Approximate values from a learned model (not calculations)

Calculations on amorphous TiO2-Al2O3-HfO2 (molar ratio 60.6:29:10.3) with ML-r2SCAN+rVV10 (remark: a learned potential made the glass) yield a density (d) of 4.2 g/cc.

Calculations on A15 Ti3Sb with ML-PBEsol with spin–orbit coupling yield an intrinsic resistivity at 300 K of 97 uOhm cm.

With ML-r2SCAN, we obtain for C9H7NO2 [#4] an isotopically pure average lattice thermal conductivity at 300 K (r2SCAN, BTE) of 1.6 W m⁻¹ K⁻¹.

With ML-HSE06, we obtain for NaNiV3O9 [Ama2] an estimated electronic band gap of 3.7 eV.

With ML-r2SCAN+rVV10, we obtain for Mg2B3AuSe2O6 [#74] a bulk elastic modulus of 65 GPa.

With ML-r2SCAN+rVV10, we obtain for amorphous Sb36Ge9Te43S12 (remark: a learned potential made the glass) a Young's modulus of 22 GPa.

With ML-r2SCAN+U, we obtain for VCu5Ni3Se2O16 [#11] a G of 64 GPa.

With ML-r2SCAN, we obtain for a dilute Ta solute in W [Im-3m] a solution energy relative to the elemental solute of -0.5 eV.

Calculations on Co6OF11 [#38] with ML-r2SCAN+U yield a mh of 12 m₀.

Calculations on C22H30N12NiO8 [#2] with ML-r2SCAN+rVV10 yield a conduction-band effective mass of 10 m₀.

With ML-r2SCAN, we obtain for MgScGa2Ag [I4mm] a plasma frequency of 4.8 eV.

With ML-r2SCAN, we obtain for CrMnIr6 [P4/mmm] a bulk elastic modulus of 304 GPa.

Calculations on a Se_Pt center in W7PtSe16 [#187] with ML-r2SCAN+rVV10 with HSE06 band edges (remark: further charges may be stable) yield a donor level (+1/0) above Ev of 0.2 eV.

With ML-r2SCAN, we obtain for Sr4Bi2Te [#122] an ε_inf of 9.

With ML-r2SCAN+rVV10 with HSE06 band edges, we obtain for TiN(001)/BaO-terminated BaSnO3(001) an electron Schottky barrier of -0.7 eV.

With ML-r2SCAN, we obtain for Pr6GeS4BrN5 [#2] a mh of 2.3 m₀.